Estimated by a model fitted to DFT

Task: estimate the ML-estimated HSE06 result for the I_O-O_i complex in monoclinic ZrO2.
Answer: complex binding energy with E_F at the host's own trapped hole's level 0.17 eV

Task: estimate the ML-predicted HSE06 result for Mn substituting for Al next to a Cl interstitial in alpha-Al2O3.
Answer: binding energy when E_F lies at the valence band's top -0.88 eV

Task: estimate the ML-estimated HSE06 result for the nearest-neighbour pair of substitutional S on the C site and Re on the Si sublattice in 3C-SiC.
Answer: stabilization energy of the pair in Re_Si(0) + S_C(+2) → Re_Si–S_C(+2) 0.57 eV

Task: estimate the surrogate HSE06 result for the C_O-Ca_Si complex in quartz (SiO2) [P3221].
Answer: fixed-charge binding energy (q = -4) -2.77 eV

Task: estimate the ML-HSE06 result for interstitial F next to a H_i interstitial in silicon.
Answer: binding energy, neutral complex from neutral partners 2.07 eV

Q: What does ML-HSE06 give for Zn at a site normally held by Ga adjacent to substitutional W on the Ga site in zinc-blende GaP [F-43m]?
A: The neutral binding energy is 1.86 eV.

Q: What does estimated HSE06 give for the first-neighbour pair formed by one In atom in an interstitial position and Mg substituting for In in bixbyite In2O3?
A: The binding energy evaluated at the conduction band's bottom is 2.34 eV.

Q: What does ML-HSE06 give for a complex of iron in place of one gallium atom and an iodine atom occupying an oxygen site in beta-Ga2O3 [C2/m]?
A: The pair binding energy (Fe_Ga(-1) + I_O(+1) → Fe_Ga–I_O(0)) is 0.86 eV.

Task: estimate the surrogate HSE06 result for Ga at a site normally held by O with one Sr atom in place of a host Zn atom as its nearest neighbour in crystalline InGaZnO4, with Ga and Zn ordered in rows.
Answer: complex binding energy with E_F at mid-gap 0.6 eV

Task: estimate the ML-predicted HSE06 result for the 1NN complex of a single O interstitial with one S atom in place of a host O atom in hexagonal La2O3 [P-3m1].
Answer: binding energy (positive if they attract) (S_O(+2) + O_i(0) → S_O–O_i(+2)) 2.2 eV

Task: estimate the surrogate HSE06 result for the nearest-neighbour configuration of Te at a site normally held by Ge and substitutional C on the Ge site in Ge-I.
Answer: binding energy (attraction positive) for C_Ge(0) + Te_Ge(+2) + e⁻ → C_Ge–Te_Ge(+1) 0.17 eV

Q: What does estimated HSE06 give for Mn on Sc's site next to a vacancy of O in cubic Sc2O3?
A: The binding energy (Fermi level at the conduction band's bottom) is 0.37 eV.

Q: What does surrogate HSE06 give for C at a site normally held by Ge in the first coordination shell of Mg occupying one Ge site in rutile GeO2 [P42/mnm]?
A: The binding energy (positive if they attract) (C_Ge(0) + Mg_Ge(-2) → C_Ge–Mg_Ge(-2)) is 0.59 eV.

Q: What does estimated HSE06 give for Zn in place of one Si atom beside W at a Hf site in hafnon, HfSiO4?
A: The binding energy for E_F pinned at the conduction band's bottom is -2.06 eV.

Q: What does surrogate HSE06 give for the In_Hf substitutional defect and the Na interstitial side by side in HfZrO4 [Pc] (an ordered alloy)?
A: The pair binding energy at total charge -2 is 0.33 eV.

Q: What does ML-predicted HSE06 give for the Mn-on-Al substitution with an extra Co atom between lattice sites as its nearest neighbour in wurtzite AlN?
A: The complex binding energy with E_F at the conduction band's bottom is 0.58 eV.

Q: What does ML-estimated HSE06 give for the Cu_Y-Ta_Y pair in bixbyite Y2O3?
A: The binding energy for Cu_Y(-2) + Ta_Y(+2) → Cu_Y–Ta_Y(0) is 1.45 eV.

Task: estimate the ML-HSE06 result for one Sb atom in place of a host Ca atom next to S substituting for F in CaF2 [Fm-3m].
Answer: binding energy (positive if they attract) (S_F(+1) + Sb_Ca(+1) → S_F–Sb_Ca(+2)) 0.56 eV

Q: What does estimated HSE06 give for the Sn_Mg-V_Mg pair in rock-salt MgO?
A: The stabilization energy of the pair in Sn_Mg(+2) + v_Mg(-1) → Sn_Mg–v_Mg(+1) is 1.33 eV.

Q: What does ML-estimated HSE06 give for the K_Sn substitutional defect as a nearest neighbour of substitutional Ge on the Sn site in litharge-type SnO?
A: The binding energy (positive if they attract) (Ge_Sn(0) + K_Sn(-1) → Ge_Sn–K_Sn(-1)) is 0.15 eV.

Task: estimate the surrogate HSE06 result for Fe on Hf's site next to Ti on Hf's site in polar orthorhombic HfO2 [Pca21].
Answer: equilibrium binding energy at the host's own trapped hole's level -0.1 eV

Q: What does ML-estimated HSE06 give for Nb on B's site next to Nb on B's site in cubic BN?
A: The binding energy with the Fermi level at the conduction band's bottom is 2 eV.

Q: What does estimated HSE06 give for the F_Se substitutional defect adjacent to F on the Se sublattice in cubic ZnSe?
A: The equilibrium binding energy at mid-gap is 0.08 eV.

Task: estimate the ML-HSE06 result for substitutional magnesium on the indium sublattice next to a tellurium atom occupying a phosphorus site in zinc-blende InP.
Answer: binding energy with pair and constituents neutral 1.87 eV

Q: What does ML-HSE06 give for Y on Zn's site next to interstitial C in zincite (ZnO)?
A: The stabilization energy of the pair in Y_Zn(+1) + C_i(0) → Y_Zn–C_i(+1) is 0.28 eV.

Q: What does ML-estimated HSE06 give for a nearest-neighbor pair of Si replacing a N atom and a S_N substitution in beta-Si3N4 [P63/m]?
A: The binding energy (positive if they attract) (between neutral defects) is 2.7 eV.

Q: What does estimated HSE06 give for the nearest-neighbour pair of Al occupying one Ga site and Ta substituting for Ga in ZB GaAs?
A: The association energy for Al_Ga(0) + Ta_Ga(0) → Al_Ga–Ta_Ga(0) is 0.04 eV.

Q: What does surrogate HSE06 give for the 1NN complex of the F interstitial with one Ga atom in an interstitial position in wurtzite GaN [P63mc]?
A: The pair binding energy for a Fermi level at the valence band's top is 0.8 eV.

Task: estimate the estimated HSE06 result for a single Al atom replacing Ti as a nearest neighbour of interstitial Co in tetragonal SrTiO3.
Answer: charge-conserving binding energy for Al_Ti(-1) + Co_i(+2) → Al_Ti–Co_i(+1) 0.33 eV

Q: What does ML-predicted HSE06 give for a complex of interstitial vanadium and a substitutional Ta impurity at the Mo site in 2H-MoS<sub>2</sub>?
A: The binding energy (positive if they attract) (Fermi level at mid-gap) is 0.96 eV.